Surrogate-model predictions

According to ML-r2SCAN, Hf2 Ir4 Rh1 Zn1 (R-3m) has a colour CIELAB (L*) of 77.4.

At the ML-r2SCAN level, Al1 Ir1 V6 (Pm-3) shows a colour CIELAB (L*) of 84.0.

At the ML-r2SCAN level, B2 Ir7 Sc3 (Cmmm) shows a colour CIELAB (L*) of 78.0.

According to ML-r2SCAN, Al10 Ca1 Ga2 (Cmcm) has a colour CIELAB (L*) of 93.1.